Values estimated by a neural network:

ML-DFT (r2SCAN) predicts that largely disordered BeTa on amorphous ZrO2 with 4.5 O/nm² between them (remark: a learned potential made the glass) has a work of separation W_sep without relaxation of 3.55 J/m².

ML-DFT (r2SCAN) gives a crystalline Zr₃Ru/a-Al₂O₃ stack, with 4.5 O/nm² at the interface (remark: a learned potential made the glass) a work of separation W_sep without relaxation of 3.07 J/m².